Approximate values: calculated results with some random noise added.

[approximate HSE06+SOC] The valence band offset of the first layer with respect to the second layer for the AlxGa1−xN (x = 0.5)–AlxGa1−xN (x = 0.625) heterointerface grown on Al0.5Ga0.5N(0001) (remark: this method failed a lab check: barrier for holes) is about 0.03 eV.
The approximate r2SCAN+rVV10 with HSE06 band edges functional places the hole injection barrier for Pm-3m ScPt3(110) on I-42d CuGaSe2(110) (remark: this method failed a lab check: a barrier's change between two metals on one substrate) at 0.48 eV.
Applied to V_{Ni}-mediated Ti_{Ni} diffusion in Ni (nickel), approximate r2SCAN gives the vacancy formation energy as 0.99 eV.
In the approximate r2SCAN description of diffusion of interstitial He in fluorite-type calcium fluoride (No. 225, neutral), the barrier to long-range migration in three dimensions is about 1.76 eV.
If approximate r2SCAN is used for diffusion of interstitial Mo in corundum alumina (No. 167, +3 charge state, unpaired electrons: 3) (remark: 1 of the search's elastic bands or relaxations gave no result, which could hide a lower path), the resulting E_mig along [0 0 1] is about 3.60 eV.
In the approximate HSE06 description of Hf on Si's site next to interstitial Cu in α-quartz SiO2 (P3221), the binding energy for Hf_{Si}^{0} + Cu_{i}^{+1} -> (Hf_{Si}–Cu_{i})^{+1} (energy released on pairing) is about 0.36 eV.
The approximate HSE06 value of the binding energy for neutral defects (energy released on pairing) for Ga on Si's site next to P on Si's site in alpha-quartz SiO2 (P3221) is 5.9 eV.
For Hf migration by the interstitial mechanism in InGaZnO4 (P2/m, ordered crystalline, charge +4) (remark: In r2SCAN a form with the displaced host atom further from the guest, or the host further rearranged, lies up to 0.9 eV below the lowest compact form), the approximate r2SCAN upper bound for the barrier height of long-range 3-D migration is about 2.38 eV.
For La0.5Y0.5Ga0.25Sc0.75O3/LaScO3 on La0.5Y0.5Ga0.25Sc0.75O3(001) (remark: this method failed a lab check: barrier for electrons), approximate dielectric-dependent hybrid+SOC gives the conduction band offset of the second layer with respect to the first layer as about -0.11 eV.
